Surrogate-model predictions

orthorhombic SrSn(001)/tetragonal LaCuOSe(101); ML-r²SCAN+rVV10 (remark: this method failed a lab check: work of separation); separation work 0.73 J/m²
tetragonal Sr4P2O(001)/cubic SiC2N4(100); ML-r²SCAN+rVV10; separation work 0.81 J/m²
CoAl(110) bonded to Y2O3(110); ML-r²SCAN+rVV10 (remark: this method failed a lab check: a work of adhesion's change between two substrates); ideal work of separation (W_sep) 1.78 J/m²
Pnma LaYO3(100) on Fm-3m SrF2(110); ML-r²SCAN+rVV10; separation work 0.98 J/m²
cubic ZnSe(110)/tetragonal AlInP2(112) [zincblende (110)]; ML-r²SCAN+rVV10; separation work 1.54 J/m²
monoclinic Ir4Si5(001)/tetragonal NbTe4(111); ML-r²SCAN+rVV10; separation work 1.42 J/m²
cubic LaSn3(100)/D8m V5Si3(100); ML-r²SCAN+rVV10; separation work 3.34 J/m²
cubic Co2MnSi(111)/antifluorite Rh2P(111); ML-r²SCAN+rVV10; separation work 4.25 J/m²
hexagonal Cd(0001)/cubic CdTe(111)A; ML-r²SCAN+rVV10 (remark: this method failed a lab check: work of separation); separation work 0.5 J/m²
face-centered cubic Ni(111)/orthorhombic Sr2PdO3(001); ML-r²SCAN+rVV10 (remark: this method failed a lab check: work of separation); separation work 0.88 J/m²
cubic Fe(100)/orthorhombic AuSn4(010); ML-r²SCAN+rVV10; separation work 2.98 J/m²
hexagonal Ru(10-10)/spinel ZnCr2O4(100); ML-r²SCAN+rVV10 (remark: this method failed a lab check: work of separation); separation work 2.38 J/m²
Ba(110) bonded to Ti-terminated Ti2GaC(0001); ML-r²SCAN+rVV10 (remark: this method has passed no lab check, and failed one on pairs that react); ideal work of separation (W_sep) 1.78 J/m²
CuZn(110) bonded to SnO2(110); ML-r²SCAN+rVV10 (remark: this method failed a lab check: a work of adhesion's change between two substrates); ideal work of separation (W_sep) 1.63 J/m²
α-Ta(110)/tetragonal Ti4O5(100); ML-r²SCAN+rVV10; separation work 3.22 J/m²
I-42m Cu2CdSiTe4(001) on P-4m2 InGaAs2(001) [zincblende (100)]; ML-r²SCAN+rVV10; separation work 0.84 J/m²
tetragonal YB4(001)/rhombohedral Y2C(10-14); ML-r²SCAN+rVV10; separation work 4.53 J/m²
Ga(010) bonded to BaO(001); ML-r²SCAN+rVV10 (remark: this method failed a lab check: a work of adhesion's change between two substrates); ideal work of separation (W_sep) 0.97 J/m²
cubic YB12(110)/cubic BeSe(110); ML-r²SCAN+rVV10 (remark: this method failed a lab check: work of separation); separation work 1.65 J/m²
CsCl-type TmTl(110)/hexagonal MoTe2(0001); ML-r²SCAN+rVV10 (remark: this method failed a lab check: work of separation); separation work 1.03 J/m²
cubic CoSi2(111)/rhombohedral RbSmO2(0001); ML-r²SCAN+rVV10 (remark: this method failed a lab check: work of separation); separation work 0.51 J/m²
tetragonal Pd4Se(001)/tetragonal WSi2(001); ML-r²SCAN+rVV10; separation work 4.5 J/m²
P42/nmc HgI2(001) on P4/nmm PrSF(001); ML-r²SCAN+rVV10; separation work 0.24 J/m²
α-Al(111)/trigonal Li2CeP2(10-11); ML-r²SCAN+rVV10 (remark: this method failed a lab check: work of separation); separation work 1.12 J/m²
α-W(100)/monoclinic HgCdO2(100); ML-r²SCAN+rVV10 (remark: this method failed a lab check: work of separation); separation work 3.48 J/m²
orthorhombic K2PtS2(001)/monoclinic Zn3Mo2O9(10-2); ML-r²SCAN+rVV10; separation work 0.6 J/m²
AlB2-type YSi2(10-10)/orthorhombic IrSi(101); ML-r²SCAN+rVV10; separation work 2.62 J/m²
cubic NdSe(100)/cuprite Cu2O(111); ML-r²SCAN+rVV10 (remark: this method failed a lab check: work of separation); separation work 1.99 J/m²
tetragonal MoSi2(001)/rhombohedral AgInO2(01-12); ML-r²SCAN+rVV10 (remark: this method failed a lab check: work of separation); separation work 2.17 J/m²
Pt(111) bonded to B-terminated MgB2(0001); ML-r²SCAN+rVV10 (remark: this method has passed no lab check, and failed one on pairs that react); ideal work of separation (W_sep) 4.28 J/m²
NaCl-type NdTe(100)/orthorhombic Sr2Ge(100); ML-r²SCAN+rVV10 (remark: this method failed a lab check: work of separation); separation work 0.65 J/m²
Fm-3m NiO(100) on Pm-3m CsBr(110); ML-r²SCAN+rVV10; separation work 0.41 J/m²